Ba4Te3Se2S7 (P6_3) by ML-HSE06 → estimated band gap 1.7 eV
Li2Cd2O3 (C2/m) by ML-HSE06 → estimated band gap 2.0 eV
FeC3NS2Cl5 (P-1) by ML-HSE06 → estimated band gap 1.9 eV
BaCuPdO3 (Imm2) by ML-HSE06 → estimated band gap 2.1 eV
ScNi3S6 (P6_322) by ML-HSE06 → estimated band gap 0.0 eV
La2Ga3AlN6 (P1) by ML-GW (G0W0 from r²SCAN) → estimated band gap 3.2 eV
Na6Ga3Al3Te4O24 (I-43d) by ML-HSE06 → estimated band gap 4.2 eV
Pd4Au (P-42_1c) by ML-HSE06 → estimated band gap 0.0 eV
CsHS (P-3) by ML-HSE06 → estimated band gap 4.5 eV
TlFe(CO)3(CBr)3 (R-3) by ML-HSE06 → estimated band gap 4.1 eV
LiZr3Po4Te3Se5 (Immm) by ML-HSE06 → estimated band gap 0.0 eV
C8H12N6O6 (P2_1/c) by ML-GW (G0W0 from r²SCAN) → estimated band gap 5.6 eV
Hg2Te2O7 (C2/c) by ML-HSE06 → estimated band gap 3.1 eV
Hf2Co3Si2NiO12 (P-42m) by ML-HSE06 → estimated band gap 3.7 eV
CuFeRh2O5 (P-6m2) by ML-HSE06 → estimated band gap 1.8 eV
Ca2TiSe4 (P2/c) by ML-HSE06+D3 → estimated band gap 1.2 eV